Learned estimates of DFT results for real and hypothetical materials (not first-principles results)

formula, theory, remark, Ec(MgS0.25Se0.5625Te0.1875) - Ec(Hg0.6875Mg0.3125S) [eV]
HgxMg1−xS (x = 0.6875)–MgS0.25Se0.5625Te0.1875 heterointerface (substrate: GaAs(001)), ML-HSE06 + SOC, this method failed a lab check, 1.57